Machine-learning estimates, not calculations

Crystal & Symmetry & System & Theory & Result \\
\hline
cubic gallium arsenide & - & nearest-neighbor Hᵢ–Naᵢ pair & surrogate HSE06 hybrid DFT & pairing energy for (Hᵢ-Naᵢ)⁰ from Hᵢ¹⁻ + Naᵢ¹⁺ (positive means attraction) 0.73 eV \\
diamond cubic Si & Fd-3m & Pd on Si's site next to interstitial Cu & estimated HSE06 hybrid DFT & pairing energy for Fermi level at the valence band maximum (positive means attraction) 0.09 eV \\
wurtzite GaN & P63mc & Mo on Ga's site next to Zn on Ga's site & ML-predicted HSE06 hybrid DFT & pairing energy for neutral defects (positive means attraction) 2.75 eV \\
IGZO & P2/m & nearest-neighbor Nb_In–V_In pair, compositionally ordered alloy & estimated HSE06 hybrid DFT & pairing energy for Fermi level in the middle of the gap (positive means attraction) 2.56 eV \\